Surrogate-model predictions

Formula  Method  Remark  Result
Rb2Se(111) [Fm-3m]/AlF3(0001) [R-3c] interface  estimated r²SCAN+rVV10  -  ideal work of separation (W_sep) 0.84 J/m^2
TiB2(10-11) [P6/mmm]/Sr3BiN(110) [Pm-3m] interface  estimated r²SCAN+rVV10  this method failed a lab check: work of separation  ideal work of separation (W_sep) 1.26 J/m^2
Sc2C(01-11) [P-3m1]/FeSn(20-21) [P6/mmm] interface  estimated r²SCAN+rVV10  -  ideal work of separation (W_sep) 2.18 J/m^2
NiSi2(110) [Fm-3m]/SiS2(010) [Ibam] interface  estimated r²SCAN+rVV10  this method failed a lab check: work of separation  ideal work of separation (W_sep) 0.24 J/m^2
Cmcm ZrTe5(010) on I4/mmm Pt2Si(101)  estimated r²SCAN+rVV10  -  ideal work of separation (W_sep) 0.88 J/m^2
ScRh3(110) [Pm-3m]/La2Zr2O7(110) [Fd-3m] interface  estimated r²SCAN+rVV10  this method failed a lab check: work of separation  ideal work of separation (W_sep) 1.43 J/m^2
TaAs(103) [I41md]/ScPt(110) [Pm-3m] interface  estimated r²SCAN+rVV10  -  ideal work of separation (W_sep) 2.15 J/m^2
ZrPtGe(100) [Pnma]/K2Se3(010) [Cmc21] interface  estimated r²SCAN+rVV10  this method failed a lab check: work of separation  ideal work of separation (W_sep) 3.32 J/m^2
Sb2Te3(0001) [R-3m]/HfZrO4(001) [P-1] [baddeleyite (001)] interface  estimated r²SCAN+rVV10  -  ideal work of separation (W_sep) 0.35 J/m^2
P4/mmm CoPt(001) on P63mc ZnO(10-10)  estimated r²SCAN+rVV10  this method failed a lab check: work of separation  ideal work of separation (W_sep) 2 J/m^2
R-3m Bi(0001) on Im-3m V(100)  estimated r²SCAN+rVV10  -  ideal work of separation (W_sep) 1.93 J/m^2
Rh(111) [Fm-3m]/ZnSb2O6(100) [P42/mnm] interface  estimated r²SCAN+rVV10  this method failed a lab check: work of separation  ideal work of separation (W_sep) 1.87 J/m^2
BaPd(111) [Cmcm]/YB2(10-11) [P6/mmm] interface  estimated r²SCAN+rVV10  -  ideal work of separation (W_sep) 1.64 J/m^2
Fm-3m Ag(100) on Pnma Co2Si(101)  estimated r²SCAN+rVV10  -  ideal work of separation (W_sep) 2.67 J/m^2
P-4m2 CdZnTe2(112) [zincblende (110)] on R-3m RbErS2(10-14)  estimated r²SCAN+rVV10  -  ideal work of separation (W_sep) 0.4 J/m^2
Fm-3m Ag(111) on R-3m Sr3V2O8(01-15)  estimated r²SCAN+rVV10  this method failed a lab check: work of separation  ideal work of separation (W_sep) 0.73 J/m^2
FeCo(110) [Pm-3m]/CaNb2O6(100) [Pbcn] interface  estimated r²SCAN+rVV10  this method failed a lab check: work of separation  ideal work of separation (W_sep) 0.51 J/m^2
Pmmn Cu3Al(001) on Fm-3m Rh(100)  estimated r²SCAN+rVV10  -  ideal work of separation (W_sep) 4.26 J/m^2
P-3m1 Ta2C(0001) on P63/mmc Ti2GaC(0001)  estimated r²SCAN+rVV10  -  ideal work of separation (W_sep) 5.61 J/m^2
HfMo2(111) [Fd-3m]/YZn(100) [Pm-3m] interface  estimated r²SCAN+rVV10  -  ideal work of separation (W_sep) 3.81 J/m^2
P63mc ZnO(10-10) on P2/c ScTaO4(010)  estimated r²SCAN+rVV10  -  ideal work of separation (W_sep) 1.86 J/m^2
Y(0001) on NbN(110) (rock salt structure)  estimated r²SCAN+rVV10  this method has passed no lab check, and failed one on pairs that react  separation work 3.86 J/m^2
YSi2(10-10) [P6/mmm]/Ti(10-11) [P63/mmc] interface  estimated r²SCAN+rVV10  -  ideal work of separation (W_sep) 3.98 J/m^2
I4/mmm WSi2(110) on P63/mmc TaS2(0001)  estimated r²SCAN+rVV10  -  ideal work of separation (W_sep) 1.41 J/m^2
Fe(100) [Im-3m]/Ta2B(001) [I4/mcm] interface  estimated r²SCAN+rVV10  -  ideal work of separation (W_sep) 5.51 J/m^2
P6/mmm YSi2(10-10) on Fm-3m VN(100)  estimated r²SCAN+rVV10  -  ideal work of separation (W_sep) 1.65 J/m^2
Ir(111) on AlN(11−20) (wurtzite structure)  estimated r²SCAN+rVV10  this method failed its lab check  separation work 2.4 J/m^2
Si(110) [Fd-3m]/Au2O3(010) [Fdd2] interface  estimated r²SCAN+rVV10  -  ideal work of separation (W_sep) 4.43 J/m^2
Sr(0001) [P63/mmc]/YRh2(110) [Fd-3m] interface  estimated r²SCAN+rVV10  -  ideal work of separation (W_sep) 2.38 J/m^2
InS(010) [Pnnm]/SnTe(111) [Fm-3m] interface  estimated r²SCAN+rVV10  -  ideal work of separation (W_sep) 0.53 J/m^2
CuS(0001) [P63/mmc]/Al2TiO5(011) [Cmcm] interface  estimated r²SCAN+rVV10  this method failed a lab check: work of separation  ideal work of separation (W_sep) 0.56 J/m^2
TaTe2(20-1) [C2/m]/TaSb2(10-1) [C2/m] interface  estimated r²SCAN+rVV10  -  ideal work of separation (W_sep) 0.46 J/m^2